According to ML-r2SCAN+U, ScVF$_6$ (Fm$\bar{3}$m) has a ΔE$_f$ of -3.76 eV atom⁻¹. According to ML-r2SCAN, GdNbO$_4$ (P2) has a ΔE$_f$ of -3.41 eV atom⁻¹. According to ML-r2SCAN, Nb$_{24}$C$_{31}$ (Pm) has a ΔE$_f$ of -0.43 eV atom⁻¹. At the ML-r2SCAN level, Zn4As5 (C2/c) shows a ΔE$_f$ of -0.13 eV atom⁻¹.